Predictions of a model fitted to DFT.

[ML-r2SCAN+rVV10 with HSE06 band edges] R-3m RbNdO2(0001) on P63/mmc VS2(0001) (remark: 4f levels left out): valence band offset Ev(RbNdO2) − Ev(VS2) = 0.08 eV
[ML-r2SCAN meta-GGA] NaCaTlSn (F-43m), temperature: 300: r2SCAN-BTE orientationally averaged lattice thermal conductivity at 300 K in the isotopically pure limit = 0.89 W/m·K
[ML-r2SCAN meta-GGA] ordered SrMg0.5Zn0.5Ag (Ibam): E_f = -0.22 eV/atom
[ML-r2SCAN+U] Bi2CdInO6 (P1) (remark: without LO-TO splitting): highest-frequency Γ mode without LO–TO splitting = 569 cm-1
[ML-r2SCAN meta-GGA] Ta3N (P6322), (11-20) surface: work function φ = 3.98 eV
[ML-r2SCAN meta-GGA] Sc2GeBe (P4/mmm), (110) surface: surface energy σ = 1.28 J m-2
[ML-r2SCAN meta-GGA] a-ZrO2 covered by Ti3Ba (remark: a learned potential made the glass): unrelaxed work of separation = 2.91 J m-2
[ML-r2SCAN with HSE06 band edges] ZnAsTe (P2_1/c), vacancy on the tellurium sublattice, under the most favorable growth conditions for the defect (remark: further charges may be stable): ΔHf (EF = E_VBM + Eg/2) = 1.80 eV
[ML-r2SCAN meta-GGA] Ge2NbO6 (P2_1/c): E_f = -2.11 eV/atom
[ML-r2SCAN+rVV10] RuO2(110) (rutile structure) covered by Ag(001) (remark: this method failed a lab check): interface separation energy = 1.51 J m-2
[ML-r2SCAN meta-GGA] Ti12MnV3Ga16 (P321), (11-21) surface plane: work function φ = 4.27 eV
[ML-r2SCAN meta-GGA] ErAl2Ge2 (P-1), (01-1) surface plane: work function φ = 4.10 eV